Machine-learning estimates, not calculations

Task: estimate the ML-r2SCAN meta-GGA result for V_As-mediated Cl_As diffusion in GaAs (F-43m, no. 216) (zinc-blende, q=+3).
Answer: migration barrier 2.33 eV

Q: What does ML-predicted HSE06 hybrid DFT give for the (Li_Si + Sc_Si) complex in sinoite (Si2N2O) (remark: shallow levels aren't counted)?
A: The E(0/-) - E_VBM is 1.44 eV.